Estimates for ideal, clean interfaces

- La(111) on BeAl2O4(101) (olivine structure): ML-estimated r2SCAN+rVV10 (remark: this method failed a lab check: a work of adhesion's change between two substrates) separation work 1.8 J/m2
- Nb(110) bonded to NiGe(011): ML-estimated r2SCAN+rVV10 (remark: this method has passed no lab check, and failed one on pairs that react) separation work 3.4 J/m2
- TaSi₂(101̄0)/LaRh₂(110) interface: ML-estimated r2SCAN+rVV10 ideal work of separation (W_sep) 4.4 J/m2
- RuSb₂(101)/Ba₂ZrS₄(001) interface: ML-estimated r2SCAN+rVV10 ideal work of separation (W_sep) 0.9 J/m2